Formula	Symmetry	Theory	Volume-normalized absorption cross section of a small nanosphere in water (400–700 nm) [μm²/μm³]
Lu4VWC8	Ibam, orthorhombic	ML-DFT-r2SCAN	15
BaMg2Au2Ge2	R-3m, rhombohedral	ML-DFT-r2SCAN	13
CaCu5Au6	P-1, triclinic	ML-DFT-r2SCAN	25
Th2In	I4/mcm, tetragonal	ML-DFT-r2SCAN	13
NiCo4ZnGa2	P4/mmm, tetragonal	ML-DFT-r2SCAN	18
In2CuTePS	Cmmm, orthorhombic	ML-DFT-r2SCAN	7.0
YbSn2In	P2_1/m, monoclinic	ML-r2SCAN+rVV10	11
Ca3In4Si2	C2/m	ML-DFT-r2SCAN	11
Y5GaTe4	I4/m, tetragonal	ML-r2SCAN+rVV10	18
Sr3Nb2Al3Zn3Ir2	R-3m, rhombohedral	ML-DFT-r2SCAN	16
Y3Mg21Zr6V2Sn6	P-6m2, hexagonal	ML-DFT-r2SCAN	14
YTi2Cu	P4mm, tetragonal	ML-DFT-r2SCAN	18